- Mg0.3125Zn0.6875O–Al0.5Ga0.5N heterointerface, pseudomorphic on AlN(10−10): ML-HSE06 with spin–orbit coupling (remark: this method failed a lab check) conduction band lineup (Al0.5Ga0.5N measured from Mg0.3125Zn0.6875O) 0.58 eV
- EuH2F4(0 0 1) surface in Fddd, no. 70: ML-DFT-r2SCAN ionization potential 3.64 eV